Estimated by a model fitted to DFT

P42/mnm RuO2(110) deposited on P4/mmm CoPt(100) was studied in surrogate r2SCAN+rVV10, where its work of separation W_sep equals 2.46 J/m^2.

P-6m2 MoC(10-10) deposited on Fd-3m YNi2(110) was studied in surrogate r2SCAN+rVV10, where its work of separation W_sep equals 4.73 J/m^2.

P63/mmc Ti2AlN(10-10) deposited on F-43m SiC(110) was studied in surrogate r2SCAN+rVV10 (remark: this method failed a lab check: work of separation), where its work of separation W_sep equals 2.48 J/m^2.

Cmc21 MoP2(111) deposited on Fm-3m CoSi2(111) was studied in surrogate r2SCAN+rVV10, where its work of separation W_sep equals 2.28 J/m^2.

Within surrogate r2SCAN+rVV10, P-6m2 TaN(10-11) deposited on P6/mmm YCo5(10-10) is found to have a work of separation W_sep of 4.74 J/m^2.

Within surrogate r2SCAN+rVV10, P-62m TaN(10-10) deposited on R-3m RbLuO2(10-14) (remark: this method failed a lab check: work of separation) is found to have a work of separation W_sep of 1.33 J/m^2.

Pa-3 CuS2(110) on Immm Nb3B4(001) was studied in surrogate r2SCAN+rVV10, where its work of separation W_sep equals 3.76 J/m^2.

Within surrogate r2SCAN+rVV10, Cmcm Nb2B3(010) deposited on Pm-3m CuAu3(100) is found to have a work of separation W_sep of 3.63 J/m^2.

Within surrogate r2SCAN+rVV10, P-3m1 Sc2C(0001) deposited on Pm-3m MgPd(111) is found to have a work of separation W_sep of 2.9 J/m^2.

Within surrogate r2SCAN+rVV10, Pnma BaSi2O5(100) deposited on F-43m AlSb(111)B is found to have a work of separation W_sep of 0.88 J/m^2.

Cmcm Pd3Te2(010) deposited on Pnma PdGe(011) was studied in surrogate r2SCAN+rVV10, where its work of separation W_sep equals 1.92 J/m^2.

Within surrogate r2SCAN+rVV10, Fm-3m Rh(100) deposited on Fm-3m InTe(100) is found to have a work of separation W_sep of 2.71 J/m^2.

Within surrogate r2SCAN+rVV10, Fm-3m ScSe(100) deposited on Fm-3m RbCl(110) (remark: this method failed a lab check: work of separation) is found to have a work of separation W_sep of 0.29 J/m^2.

Within surrogate r2SCAN+rVV10, R-3m RbLuO2(10-14) deposited on Imm2 SrSi6N8(110) is found to have a work of separation W_sep of 1.3 J/m^2.

Within surrogate r2SCAN+rVV10, Pa-3 ZnSe2(110) on F-43m ScPtSb(110) is found to have a work of separation W_sep of 1.67 J/m^2.

Fd-3m LuRh2(110) on Fd-3m HfW2(110) was studied in surrogate r2SCAN+rVV10, where its work of separation W_sep equals 5.8 J/m^2.

Pnma ZrGe(110) on P4/nmm SnO(001) was studied in surrogate r2SCAN+rVV10 (remark: this method failed a lab check: work of separation), where its work of separation W_sep equals 0.77 J/m^2.

Within surrogate r2SCAN+rVV10, R-3m Cs2O(0001) deposited on Pbcm PbO(100) is found to have a work of separation W_sep of 0.28 J/m^2.

Pm-3m MgAu(110) deposited on Fm-3m Co(111) was studied in surrogate r2SCAN+rVV10, where its work of separation W_sep equals 2.71 J/m^2.

P21/c MoO2(10-1) deposited on P63mc Ru7B3(10-10) was studied in surrogate r2SCAN+rVV10, where its work of separation W_sep equals 2.32 J/m^2.

P42/mnm RuO2(110) deposited on P63/mmc Li3P(10-10) was studied in surrogate r2SCAN+rVV10 (remark: this method failed a lab check: work of separation), where its work of separation W_sep equals 1.73 J/m^2.

I4/mcm Co2B(101) deposited on I4/mcm Mo5Si3(100) was studied in surrogate r2SCAN+rVV10, where its work of separation W_sep equals 4.74 J/m^2.

P4/mbm Mo3B2(201) on Cmcm VB(010) was studied in surrogate r2SCAN+rVV10, where its work of separation W_sep equals 5.35 J/m^2.

Within surrogate r2SCAN+rVV10, Pm-3m NdCd(100) deposited on Fd-3m NdPt2(110) is found to have a work of separation W_sep of 3.25 J/m^2.